| compound | method | remark | estimated energy gap including band tails [eV] |
|---|---|---|---|
| amorphous Si₀.₅₄Ta₀.₃Y₀.₁₆O₂.₀₇ | ML-DFT-HSE06 | a learned potential made the glass | 5.16 |